Surrogate-model predictions

crystal	symmetry	case	method	remark	result
wurtzite GaN	P63mc	Sn on Ga's site next to interstitial C	ML-predicted hybrid DFT (HSE06)	-	pairing energy (Sn_{Ga}^{•} + C_{i}′ -> (Sn_{Ga}–C_{i})^{×}, energy released on pairing) 0.63 eV
diamond-cubic Si	No. 227	vacancy-mediated chromium diffusion on the silicon sublattice, -1 charge state	ML-predicted DFT (r2SCAN)	-	migration barrier 1.49 eV
4H-SiC	No. 186	vacancy-mediated oxygen diffusion on the carbon sublattice, -1 charge state	ML-estimated DFT (r2SCAN)	-	migration barrier 3.53 eV
m-HfO2	-	nearest-neighbor Ag_{Hf}–Ca_{Hf} pair	ML-estimated hybrid DFT (HSE06)	shallow levels aren't counted	trap level E_t − E_v (4−/5−) 2.66 eV